ML estimates for materials that may not exist (not calculations)

When chalcopyrite zinc silicon nitride is calculated with ML-r2SCANh (remark: without LO-TO splitting), the highest-frequency Γ mode without LO–TO splitting is 913 cm⁻¹. When the β-Ga2O3(100)/Pd2As interface is calculated with ML-DFT-r2SCAN, the specific interface energy γi is 1.52 J/m^2. We ran ML-r2SCAN+rVV10 with HSE06 band edges on the CuAu(101)–C(111) (diamond type) interface and found that its Schottky barrier Φn is 3.83 eV. When the AlGaSb2(001)/Zr3Ga2 interface is calculated with ML-r2SCAN with HSE06 band edges (remark: this method failed a lab check), the Schottky barrier Φn is 0.48 eV. When lithium on the mercury site (Li_Hg) in Ca3HgSe4 in #121 is calculated with ML-r2SCAN with HSE06 band edges (remark: further charges may be stable), the (0/-) defect level above the top of the valence band is 0.71 eV. When NbRuSb(100) (F-43m)/SrMg2N2(0001) (P-3m1) is calculated with ML-r2SCAN+rVV10 with HSE06 band edges, the valence band lineup (film measured from the substrate) is 0.78 eV. We ran ML-r2SCAN+rVV10 on amorphous Nb97Al3 oxynitride with 80% N (remark: a learned potential made the glass) and found that its energy of formation ΔEf is -1.53 eV atom⁻¹. When NbAu6Se3F4 in I-4 is calculated with ML-DFT-HSE06, the estimated energy band gap is 0.00 eV. When Cs3As (caesium arsenide) in #225 is calculated with ML-r2SCAN+rVV10, the hole eff. mass is 1.08 m_e. We ran ML-r2SCAN+rVV10 on Rb3Sc3Te2Se4 in #164 and found that its estimated energy band gap is 0.87 eV. We ran ML-r2SCAN+rVV10 with HSE06 band edges on P63/mmc Ta2AlC(0001) on Pnma GdAlO3(110), fit 2 (remark: this method failed a lab check; 4f levels left out) and found that its Schottky barrier Φn is 2.67 eV. When C8H36N4O16P4 in #2 is calculated with ML-DFT-HSE06, the clamped-ion dielectric permittivity ε(∞) is 2.35.